Q: What does ML-r2SCAN give for ZnK₂Si₄O₁₀ (P2₁2₁2₁)?
A: The electronic permittivity is 2.37.